Estimates for ideal, clean interfaces

Q: What does surrogate r²SCAN+rVV10 give for a P6$_3$/mmc TiSe(10$\bar{1}$0)/I4/mmm BaO$_2$(001) stack (remark: this method failed a lab check: work of separation)?
A: The ideal work of separation is 0.5 J/m^2.

Task: estimate the surrogate r²SCAN+rVV10 result for a P6/mmm YSi$_2$(10$\bar{1}$0)/P6$_3$/mmc Cd(10$\bar{1}$0) stack.
Answer: ideal work of separation 1.2 J/m^2

Q: What does surrogate r²SCAN+rVV10 give for Fm-3m TaC(100) on R-3m NaLuS2(10-14) (remark: this method failed a lab check: work of separation)?
A: The ideal work of separation is 0.7 J/m^2.

Q: What does surrogate r²SCAN+rVV10 give for a Fm$\bar{3}$m Cu(111)/P6$_3$/mmc Nb$_4$AlC$_3$(0001) stack?
A: The ideal work of separation is 4.1 J/m^2.